Output of a DFT surrogate for real and hypothetical materials

Compound, Functional, Remark, Interface separation energy [J/m^2]
Ni (111) on a SnO (001) (litharge structure) substrate, ML-r²SCAN+rVV10, this method failed a lab check, 1.8
Nb (110) on a WO2 (100) (tugarinovite structure) substrate, ML-r²SCAN+rVV10, this method failed a lab check, 2.9
Be (0001) on a MoSi2 (101) (molybdenum disilicide structure) substrate, ML-r²SCAN+rVV10, this method failed a lab check, 2.9
Ni (111) on an Al2SiO5 (001) (andalusite structure) substrate, ML-r²SCAN+rVV10, this method failed a lab check, 1.1
Sr (111) on a Sc2Si2O7 (111) (thortveitite structure) substrate, ML-r²SCAN+rVV10, this method failed a lab check, 1.0
Zn (0001) on a TiO2 (110) (brookite structure) substrate, ML-r²SCAN+rVV10, this method failed a lab check, 0.6
NiAl(110) on ZnAl2O4(001) (spinel structure), ML-r²SCAN+rVV10, this method failed a lab check, 0.9
Bi (0001) on a ZrO2 (−111) (baddeleyite structure) substrate, ML-r²SCAN+rVV10, this method failed a lab check, 0.4
Ga(010) on NbSi2(11−21) (C40 structure), ML-r²SCAN+rVV10, this method failed a lab check, 2.2
Ag (111) on a Nb2O5 (111) (B-type pentoxide structure) substrate, ML-r²SCAN+rVV10, this method failed a lab check, 0.7
Ca (111) on a Nb2O5 (100) (B-type pentoxide structure) substrate, ML-r²SCAN+rVV10, this method failed a lab check, 2.9
Mo (110) on a Sr-ended SrHfO3 (010) (orthorhombic perovskite structure) substrate, ML-r²SCAN+rVV10, this method failed a lab check, 1.1
Ir (111) on a Li3PO4 (010) (lithiophosphate structure) substrate, ML-r²SCAN+rVV10, this method failed a lab check, 0.7
NiAl (110) on a Ti-ended PbTiO3 (100) (tetragonal perovskite structure) substrate, ML-r²SCAN+rVV10, this method failed a lab check, 1.3
Zn (0001) on a NiGe (210) (MnP structure) substrate, ML-r²SCAN+rVV10, this method failed a lab check, 1.7
Pd (001) on a BeO (11−20) (wurtzite structure) substrate, ML-r²SCAN+rVV10, this method failed a lab check, 0.9
Al (001) on a VSi-ended V3Si (001) (A15 structure) substrate, ML-r²SCAN+rVV10, this method failed a lab check, 3.4
Al3Sc(111) on LiGaO2(100) (β-NaFeO2 structure), ML-r²SCAN+rVV10, this method failed a lab check, 2.0
Li(110) on ZrC(001) (rock salt structure), ML-r²SCAN+rVV10, this method failed a lab check, 1.6
Ni(111) on TaN-ended Ta2N(10−11) (ε-Fe2N structure), ML-r²SCAN+rVV10, this method failed a lab check, 3.4
Sn (100) on a Ti2N (110) (anti-rutile structure) substrate, ML-r²SCAN+rVV10, this method failed a lab check, 2.7
Mg (0001) on a SrMoO4 (112) (scheelite structure) substrate, ML-r²SCAN+rVV10, this method failed a lab check, 0.8
Al3Sc (111) on a HfO2 (001) (tetragonal zirconia structure) substrate, ML-r²SCAN+rVV10, this method failed a lab check, 1.3
RuAl (110) on a WSi-ended W5Si3 (110) (W5Si3 structure) substrate, ML-r²SCAN+rVV10, this method failed a lab check, 4.7
Pb(001) on GaPO4(01−12) (berlinite structure), ML-r²SCAN+rVV10, this method failed a lab check, 0.5
Sb(0001) on YF3(111) (β-YF3 structure), ML-r²SCAN+rVV10, this method failed a lab check, 0.3
Ga(010) on B-ended MoB2(0001) (rhombohedral MoB2 structure), ML-r²SCAN+rVV10, this method failed a lab check, 2.3
AgMg(110) on NbO(110) (niobium monoxide structure), ML-r²SCAN+rVV10, this method failed a lab check, 2.2
Pt (111) on a Ti-ended Ti2AlN (0001) (211 MAX structure) substrate, ML-r²SCAN+rVV10, this method failed a lab check, 6.3
Ca (111) on an In2O3 (11−20) (corundum structure) substrate, ML-r²SCAN+rVV10, this method failed a lab check, 3.1
Mo (110) on a B-ended ScB2 (11−21) (aluminium diboride structure) substrate, ML-r²SCAN+rVV10, this method failed a lab check, 5.2
Rh(111) on W2C(101) (ζ-Fe2N structure), ML-r²SCAN+rVV10, this method failed a lab check, 4.7